ZrAsBi (Cmcm)
functional: ML-r2SCAN+rVV10, quasi-harmonic to first order
average linear CTE at 300 K (r2SCAN): 11.9 ppm/K

Mg₃Zn₃Sn₃Sb₆As₂ (C2/c)
functional: ML-r2SCAN, quasi-harmonic to first order
average linear CTE at 300 K (r2SCAN): 7.6 ppm/K

Hf₄NbCo₅ (P4/mmm)
functional: ML-r2SCAN, quasi-harmonic to first order
average linear CTE at 300 K (r2SCAN): 7.2 ppm/K

Fe₂Ge₂O₇ (C2/c)
functional: ML-r2SCAN, quasi-harmonic to first order
average linear CTE at 300 K (r2SCAN): 3.0 ppm/K

Zn3Ni3Sn3Sb8P4 (P1)
functional: ML-r2SCAN+rVV10
mean linear CTE at 300 K: 8.6 ppm/K

Pr₂PNbO₈ (C2)
functional: ML-r2SCAN, quasi-harmonic to first order
average linear CTE at 300 K (r2SCAN): 9.0 ppm/K

Li₃YbBi₂ (P3̄m1)
functional: ML-r2SCAN+rVV10, quasi-harmonic to first order
average linear CTE at 300 K (r2SCAN): 22.1 ppm/K

SN (P63/mmc)
functional: ML-r²SCAN
mean linear CTE at 300 K: 27.3 ppm/K

Tl₂SrO₄ (Pnma)
functional: ML-r²SCAN
mean linear CTE at 300 K: 12.4 ppm/K

BaCu₂Te₂ (I4₁/amd)
functional: ML-r²SCAN
mean linear CTE at 300 K: 14.3 ppm/K

strontium molybdenum trioxide (P1)
functional: ML-r2SCAN+U
mean linear CTE at 300 K: 7.4 ppm/K

Ba3RuO5 (P4/ncc)
functional: ML-r2SCAN, quasi-harmonic to first order
average linear CTE at 300 K (r2SCAN): 12.3 ppm/K

magnesium orthogermanate (I4₁/amd)
functional: ML-r²SCAN
mean linear CTE at 300 K: 7.1 ppm/K

YBi₃Ta₁₂O₃₆ (Cm)
functional: ML-r2SCAN, quasi-harmonic to first order
average linear CTE at 300 K (r2SCAN): 5.0 ppm/K

BaSiGeO₅ (Cmce)
functional: ML-r2SCAN, quasi-harmonic to first order
average linear CTE at 300 K (r2SCAN): 8.4 ppm/K

SiPtBi (Fd3̄m)
functional: ML-r2SCAN, quasi-harmonic to first order
average linear CTE at 300 K (r2SCAN): 11.4 ppm/K

IrNi (P4/mmm)
functional: ML-r²SCAN
mean linear CTE at 300 K: 8.8 ppm/K

TiSe₃O₈ (Ia3̄)
functional: ML-r²SCAN
mean linear CTE at 300 K: 16.9 ppm/K

Pr₂Cu₂O₅ (Pbam)
functional: ML-r²SCAN
mean linear CTE at 300 K: 11.7 ppm/K

RbBaBi (Pnma)
functional: ML-r2SCAN, quasi-harmonic to first order
average linear CTE at 300 K (r2SCAN): 21.5 ppm/K

sodium disulphide (C2)
functional: ML-r²SCAN
mean linear CTE at 300 K: 31.1 ppm/K

La3YO6 (Ia-3)
functional: ML-r²SCAN
mean linear CTE at 300 K: 7.5 ppm/K

MnSe (F-43m)
functional: ML-r2SCAN, quasi-harmonic to first order
average linear CTE at 300 K (r2SCAN): 3.2 ppm/K

tantalum orthoborate (I4₁/amd)
functional: ML-r²SCAN
mean linear CTE at 300 K: 2.9 ppm/K